Machine-learning estimates, not calculations

Compound & Method & Remark & Work of separation W$_{sep}$ [J m⁻²] \\
\hline
PtSi(011) (Pnma)/Ti$_2$AlN(0001) (P6$_3$/mmc) stack & surrogate r2SCAN+rVV10 & - & 4.11 \\
film of Rh(001) on tugarinovite-type WO$_2$(111) & surrogate r2SCAN+rVV10 & this method has passed no lab check, and failed one on pairs that react & 2.42 \\
WSe$_2$(0001) (P6$_3$/mmc)/AlGaN$_2$(100) (Pmc2$_1$) [wurtzite (11-20)] stack & surrogate r2SCAN+rVV10 & - & 0.38 \\
Fm-3m Au(100) on Fm-3m PtSn2(110) & surrogate r2SCAN+rVV10 & - & 1.93 \\
Pd$_7$Se$_2$(001) (P2$_1$/c)/Cu$_2$SnTe$_3$(101) (Imm2) stack & surrogate r2SCAN+rVV10 & - & 1.57 \\
Er(10$\bar{1}$0) (P6$_3$/mmc)/Ti$_3$B$_4$(001) (Immm) stack & surrogate r2SCAN+rVV10 & - & 2.64 \\
film of K(110) on FeB-type TiB(101) & surrogate r2SCAN+rVV10 & this method has passed no lab check, and failed one on pairs that react & 1.15 \\
P-3m1 Cs2PtC2(10-10) on I-42d ZnGeP2(110) & surrogate r2SCAN+rVV10 & - & 0.46 \\
Rb$_2$Se(110) (Fm$\bar{3}$m)/Ga$_2$O$_3$(100) (C2/m) stack & surrogate r2SCAN+rVV10 & - & 0.71 \\
NbIr(100) (P4/mmm)/Zr$_5$Te$_4$(100) (I4/m) stack & surrogate r2SCAN+rVV10 & - & 2.45 \\
P6/mmm TiB2(0001) on R-3c PrAlO3(10-14) & surrogate r2SCAN+rVV10 & this method failed a lab check: work of separation & 2.49 \\
PaAs$_2$(001) (P4/nmm)/Ni$_2$B(110) (I4/mcm) stack & surrogate r2SCAN+rVV10 & - & 3.06 \\
NbO(100) (Pm$\bar{3}$m)/LaAsTe(101) (Pnma) stack & surrogate r2SCAN+rVV10 & this method failed a lab check: work of separation & 1.63 \\
P6/mmm YB2(10-11) on F-43m ZnS(110) & surrogate r2SCAN+rVV10 & this method failed a lab check: work of separation & 1.52 \\
LaZn$_5$(11$\bar{2}$1) (P6/mmm)/NbGe$_2$(10$\bar{1}$0) (P6$_2$22) stack & surrogate r2SCAN+rVV10 & - & 2.55 \\
Xe(110) (Fm$\bar{3}$m)/SrCl$_2$(111) (Fm$\bar{3}$m) stack & surrogate r2SCAN+rVV10 & - & 0.13 \\
Er$_2$O$_2$Se(0001) (P$\bar{3}$m1)/MoO$_3$(100) (Pnma) stack & surrogate r2SCAN+rVV10 & - & 0.47 \\
WSi$_2$(101) (I4/mmm)/CuGaSe$_2$(101) (I$\bar{4}$2d) stack & surrogate r2SCAN+rVV10 & this method failed a lab check: work of separation & 1.34 \\
Sb$_2$Te(0001) (P$\bar{3}$m1)/Nb$_2$AlC(0001) (P6$_3$/mmc) stack & surrogate r2SCAN+rVV10 & - & 2.23 \\
P6322 Ni3N(10-11) on Fm-3m Ca(111) & surrogate r2SCAN+rVV10 & - & 2.8 \\
Pd(111) on LiF(110) (rock salt structure) & surrogate r2SCAN+rVV10 & this method failed a lab check: a work of adhesion's change between two substrates & 0.66 \\
Th(100) (Fm$\bar{3}$m)/YbPd(111) (Pm$\bar{3}$m) stack & surrogate r2SCAN+rVV10 & - & 2.98 \\
LaN(100) (Fm$\bar{3}$m)/NaCl(110) (Fm$\bar{3}$m) stack & surrogate r2SCAN+rVV10 & - & 0.39 \\
Tc(10$\bar{1}$1) (P6$_3$/mmc)/NiSi(001) (Pnma) stack & surrogate r2SCAN+rVV10 & - & 4.69 \\
FeRh(110) (Pm$\bar{3}$m)/Mo$_2$N(001) (I4$_1$/amd) stack & surrogate r2SCAN+rVV10 & - & 3.62 \\
F-43m NbRuSb(110) on F-43m InP(110) & surrogate r2SCAN+rVV10 & - & 2.21 \\
Li(110) (Im$\bar{3}$m)/LaN(100) (Fm$\bar{3}$m) stack & surrogate r2SCAN+rVV10 & this method failed a lab check: work of separation & 0.88 \\
LaCu$_2$(10$\bar{1}$1) (P6/mmm)/Na(111) (Im$\bar{3}$m) stack & surrogate r2SCAN+rVV10 & - & 0.93 \\
Zr(10$\bar{1}$1) (P6$_3$/mmc)/Sc$_5$Si$_3$(10$\bar{1}$0) (P6$_3$/mcm) stack & surrogate r2SCAN+rVV10 & - & 3.19 \\
IrSi(010) (Pnma)/Co$_2$Al$_9$(101) (P2$_1$/c) stack & surrogate r2SCAN+rVV10 & - & 3.7 \\
SmRh(100) (Pm$\bar{3}$m)/ZnS(100) (F$\bar{4}$3m) stack & surrogate r2SCAN+rVV10 & this method failed a lab check: work of separation & 2.4 \\
film of Y(0001) on Pb-terminated tetragonal perovskite-type PbTiO$_3$(100) & surrogate r2SCAN+rVV10 & this method failed a lab check: a work of adhesion's change between two substrates & 1.86 \\